All results below come from a machine-learned surrogate that estimates what the named method would give; none is a calculation or measurement. Some random noise has been added.

In this work, the binding energy (positive if they attract) (between neutral defects) for C on O's site next to interstitial Fe in rutile GeO2 (P42/mnm) at the ML-predicted HSE06 level is about 3.49 eV.
With exchange and correlation described by ML-predicted HSE06, the pair binding strength (energy by which the neutral pair lies below its separate neutral constituents) for a complex of the Br_Se substitutional defect and titanium occupying one Mo site at nearest-neighbour separation in ML molybdenum diselenide is 1.7 eV.
We report the ML-predicted HSE06 complex binding energy for neutral defects (positive if bound) for Zr on Ge's site next to interstitial Mn in alpha-quartz GeO2 (P3121) as about 1.3 eV.
ML-predicted HSE06 predicts the E_bind (neutral defects, positive if bound) for Y(Zn)–Co(Zn) in ZnTe (zinc telluride) to be about 1.0 eV.
Entry for Li on Ge's site next to Nb on Ge's site in alpha-quartz GeO2 (P3121): ML-predicted HSE06 binding energy (energy cost of separating the pair) for neutral defects = 4.68 eV.
What does ML-predicted HSE06 give for the binding energy (positive = bound) for neutral pair from neutral constituents of the Bi_Zr–Zrᵢ complex in ordered Hf₀.₅Zr₀.₅O₂ (Pc, monoclinic, an ordered alloy)? 2.58 eV.
Result for a defect pair of oxygen-site nitrogen and the zirconium interstitial in ceria (CeO2) (Fm-3m), ML-predicted HSE06 level, binding energy (neutral pair from neutral constituents, positive = bound): about 2.1 eV.
The value we adopt for the ML-predicted HSE06 binding energy (positive if they attract) (between neutral defects) of Hf on B's site next to Ta on B's site in cubic BAs (F-43m) is 1.9 eV.
The ML-predicted HSE06 functional places the complex binding energy (positive means attraction) for neutral defects for C on Sb's site next to Ta on Ga's site in zinc-blende GaSb (F-43m) at 2.0 eV.
The ML-predicted HSE06 functional places the binding energy (positive if they attract) (between neutral defects) for the Si(Ga)–Scᵢ center in gallium mononitride at about 0.5 eV.
Method: ML-predicted HSE06; property: pair binding energy (neutral pair from neutral constituents, positive if bound); structure: the Cl$_\text{O}$–C$_\text{i}$ center in hexagonal La$_{2}$O$_{3}$; value: 2.6 eV.
[ML-predicted HSE06] The binding energy (positive if they attract) (between neutral defects) for a defect pair of cadmium on the indium site and a zirconium interstitial ($\mathrm{Cd_{In}}$–$\mathrm{Zr_{i}}$) in bixbyite In$_2$O$_3$ is about 4.2 eV.
According to ML-predicted HSE06, the pair binding energy for neutral pair from neutral constituents (isolated defects minus complex) for interstitial Au next to interstitial C in rutile GeO2 (P42/mnm) equals 1.3 eV.
ML-predicted HSE06 | Mn_N-Ca_N in sinoite (N2OSi2) | binding energy (positive if they attract) (between neutral defects) | 0.89 eV
The value we adopt for the ML-predicted HSE06 neutral binding energy (referenced to the two isolated neutral defects, positive if pairing is favoured) of ML molybdenum diselenide in which a vacant Se site has captured an added boron atom on top of the layer is 3.40 eV.
For reference, the ML-predicted HSE06 binding energy (positive if they attract) (between neutral defects) for a tantalum–niobium defect pair (Ta_Zn–Nb_i) in InGaZnO4 (indium gallium zinc oxide) (P2/m, an ordered alloy) is -0.7 eV.
According to ML-predicted HSE06, the E<sub>bind</sub> (neutral pair from neutral constituents, > 0 is attractive) for a vanadium interstitial neighboring a Ta dopant on a Ge site in rutile GeO<sub>2</sub> equals 0.1 eV.
The binding energy (drop in energy from two distant neutral defects to one neutral pair) that ML-predicted HSE06 assigns to zirconium on the W sublattice immediately neighbouring a vacancy left by a missing Se atom in ML tungsten diselenide is about 0.8 eV.
